Estimates, from a fitted model

Table. ML-estimated energy of formation [eV/atom].
SbTePbBr$_2$Cl, -0.69
CeSeI, -2.0
IrSn$_3$Se$_5$, -0.52
Li$_2$Si$_2$O$_4$, -2.8
VCs$_3$O$_4$, -2.3
Ag$_{12}$As$_4$S$_{13}$, -0.16
Sc$_6$Ge$_9$NO$_{26}$, -2.6
HfBr, -1.2